A fitted model's guesses for known or invented materials (not calculations)

Q: What does ML-r2SCAN+rVV10 give for AgAuZnGeSe4 [I-4, no. 82]?
A: The bulk modulus B is 61 GPa.